{"compound": "La4SnOS6", "space_group": "#186", "system": "T = 300 K", "method": "ML-r2SCAN meta-GGA", "isotopically pure lattice thermal conductivity [W m-1 K-1]": 0.68}
{"compound": "Ti2Pt2TlBi", "space_group": "P21", "system": "at 300 K", "method": "ML-r2SCAN meta-GGA", "isotopically pure lattice thermal conductivity [W m-1 K-1]": 4.6}
{"compound": "Fe2RhBO6", "space_group": "#61", "system": "T = 300 K", "method": "ML-r²SCAN+U", "isotopically pure lattice thermal conductivity [W m-1 K-1]": 12.7}
{"compound": "NaAl4Ag3Po8", "space_group": "#2", "method": "ML-r2SCAN meta-GGA", "isotropic average of the lattice thermal conductivity tensor at 300 K without isotopic disorder (phonon Boltzmann equation, r2SCAN meta-GGA) [W m-1 K-1]": 0.38}
{"compound": "NiGaS2Cl", "space_group": "#9", "method": "ML-r²SCAN+rVV10", "isotropic average of the lattice thermal conductivity tensor at 300 K without isotopic disorder (phonon Boltzmann equation, r2SCAN meta-GGA) [W m-1 K-1]": 4.6}
{"compound": "C18H17FN2O", "space_group": "P-1", "system": "at 300 K", "method": "ML-r²SCAN+rVV10", "isotopically pure lattice thermal conductivity [W m-1 K-1]": 1.59}
{"compound": "SrUO4", "space_group": "Pbcm", "system": "at 300 K", "method": "ML-r2SCAN meta-GGA", "isotopically pure lattice thermal conductivity [W m-1 K-1]": 3.12}
{"compound": "ordered AlGe0.75Si0.25SbO6", "space_group": "#25", "system": "T = 300 K", "method": "ML-r2SCAN meta-GGA", "isotopically pure lattice thermal conductivity [W m-1 K-1]": 23.0}
{"compound": "thulium orthovanadate", "space_group": "#141", "method": "ML-r2SCAN meta-GGA", "isotropic average of the lattice thermal conductivity tensor at 300 K without isotopic disorder (phonon Boltzmann equation, r2SCAN meta-GGA) [W m-1 K-1]": 7.6}
{"compound": "BaCu6Ag2SnTe3S4", "space_group": "P-1", "system": "temperature: 300", "method": "ML-r²SCAN+rVV10", "isotropic average of the lattice thermal conductivity tensor at 300 K without isotopic disorder (phonon Boltzmann equation, r2SCAN meta-GGA) [W m-1 K-1]": 0.45}
{"compound": "CsRhBr3", "space_group": "P63/mmc", "system": "at 300 K", "method": "ML-r²SCAN+U+rVV10", "isotopically pure lattice thermal conductivity [W m-1 K-1]": 1.05}
{"compound": "CsTmZnS3", "space_group": "#63", "method": "ML-r²SCAN+rVV10", "isotropic average of the lattice thermal conductivity tensor at 300 K without isotopic disorder (phonon Boltzmann equation, r2SCAN meta-GGA) [W m-1 K-1]": 2.44}